These calculated values have been blurred a little, so none is exact

formula, system, method, remark, "complex binding energy (N_O′ + Sn_Hf′′ ⇌ (N_O-Sn_Hf)′′′, > 0 is attractive) [eV]"
monoclinic hafnium oxide, (N_O–Sn_Hf) defect complex, approximate hybrid DFT (HSE06), some electrons of N_O–Sn_Hf(-3) may be the host's own, -0.67